Formula  Symmetry  Method  ρ_calc [g/cc]
GePd2Se  P21/c, No. 14  ML-r2SCAN  8.48